a-Al14B8N17Ni61
functional: ML-r²SCAN
remark: a learned potential made the glass
density: 6.88 g/cm³

a-Ge14Sb35Se20Te31
functional: ML-r²SCAN+rVV10
remark: a learned potential made the glass
density: 5.55 g/cm³

a-Si0.77Ta0.12Ca0.11OxNy (N/(N+O) = 0.46)
functional: ML-r²SCAN+rVV10
remark: a learned potential made the glass
density: 3.65 g/cm³

a-As15Ge23Se50Sn12
functional: ML-r²SCAN+rVV10
remark: a learned potential made the glass
density: 4.84 g/cm³

amorphous Mo77Ta18Ti5 oxide
functional: ML-r²SCAN+rVV10
remark: a learned potential made the glass
density: 5.03 g/cm³

amorphous Cu81Si19 oxide
functional: ML-r²SCAN+rVV10
remark: a learned potential made the glass
density: 4.83 g/cm³

a-Ge15Se53Te32
functional: ML-r²SCAN+rVV10
remark: a learned potential made the glass
density: 4.77 g/cm³

Fe75Ni18Ta7 metallic glass
functional: ML-r²SCAN
remark: a learned potential made the glass
density: 8.87 g/cm³

a-SiO2-B2O3-MgO-La2O3 (23.9 mol% MgO, 16.4 mol% B2O3 and 9.4 mol% La2O3, balance SiO2)
functional: ML-r²SCAN+rVV10
remark: a learned potential made the glass
density: 3.21 g/cm³

a-TiO2-WO3-SiO2-In2O3 (26.7 mol% WO3, 17.1 mol% SiO2 and 7 mol% In2O3, balance TiO2)
functional: ML-r²SCAN+rVV10
remark: a learned potential made the glass
density: 4.65 g/cm³

a-ZrO2-Nb2O5-P2O5 (23.5 mol% Nb2O5 and 10.7 mol% P2O5, balance ZrO2)
functional: ML-r²SCAN+rVV10
remark: a learned potential made the glass
density: 4.57 g/cm³

a-Si0.65Al0.22B0.13OxNy (N/(N+O) = 0.65)
functional: ML-r²SCAN+rVV10
remark: a learned potential made the glass
density: 2.83 g/cm³